Q: What does ML-DFT-HSE06 give for Sr4C6N12Ir (I-43m)?
A: The estimated band gap is 1.12 eV.

Task: estimate the ML-DFT-HSE06 result for LiAgSiS3 (P21/c).
Answer: estimated band gap 3.54 eV

Task: estimate the ML-DFT-HSE06 result for Ag2CuPSe4 (I-42m).
Answer: estimated band gap 1.00 eV

Q: What does ML-DFT-HSE06 give for Na2HfCl6 (R-3)?
A: The estimated band gap is 5.55 eV.

Q: What does ML-DFT-HSE06 give for Rb8TiGe3S4O8 (P-1)?
A: The estimated band gap is 4.06 eV.

Task: estimate the ML-DFT-HSE06 result for UTeSeBr2 (C2/c).
Answer: estimated band gap 1.56 eV

Task: estimate the ML-DFT-HSE06 result for NiV31Se48 (P1).
Answer: estimated band gap 0.53 eV

Q: What does ML-HSEsol give for Li3Sc3Be6S8O4 (P-1)?
A: The estimated band gap is 3.07 eV.

Task: estimate the ML-DFT-HSE06 result for Li3Fe2TaO6 (C2/m).
Answer: estimated band gap 2.87 eV

Q: What does ML-DFT-HSE06 give for Y4Nb9CuGeSe21 (P63/mcm)?
A: The estimated band gap is 0.28 eV.

Q: What does ML-GW (G0W0@r²SCAN) give for PbLa2Te4 (I-42d)?
A: The estimated band gap is 1.93 eV.

Q: What does ML-DFT-HSE06 give for wurtzite-stannite Cu2CdSiS4?
A: The estimated band gap is 2.32 eV.

Task: estimate the ML-DFT-HSE06 result for CaSc2As2O7 (P21/c).
Answer: estimated band gap 4.76 eV

Q: What does ML-DFT-HSE06 give for AgPtSbTe3 (Pnma)?
A: The estimated band gap is 0.00 eV.

Q: What does ML-DFT-HSE06 give for In2Sn3Bi3S2 (P4mm)?
A: The estimated band gap is 0.00 eV.

Q: What does ML-DFT-HSE06 give for Sr5CaGe2Nb2O15 (Cm)?
A: The estimated band gap is 4.40 eV.